Machine-learning estimates for possibly hypothetical materials (not first-principles results)

compound & symmetry & case & method & E$_{vac}$ − E$_F$ [eV] \\
\hline
Pd13Si2 & C2/m & (110) surface & ML-DFT (r2SCAN) & 4.78 \\
HfZr$_{12}$Zn$_3$ & P2, No. 3 & (0 0 1)-oriented surface & ML-DFT (r2SCAN) & 3.73 \\
Rh4Zn2SbGe & P4/mmm & (113) surface & ML-r2SCAN+rVV10 & 4.69 \\
Mg6Co2Al & Immm & (011) surface & ML-DFT (r2SCAN) & 3.66 \\
CaSn$_5$ & P6/mmm, No. 191 & (0001)-oriented surface & ML-DFT (r2SCAN) & 3.99 \\
Ca$_3$Ga$_2$Si$_3$ & Pnma, No. 62 & (1 1 4)-oriented surface & ML-DFT (r2SCAN) & 3.51 \\
RhIn & P6$_3$/mmc, No. 194 & (11-22)-oriented surface & ML-DFT (r2SCAN) & 4.37 \\
Li$_8$Si$_2$NiPPt$_9$ & P4/mmm, No. 123 & (1 0 1)-oriented surface & ML-DFT (r2SCAN) & 3.71 \\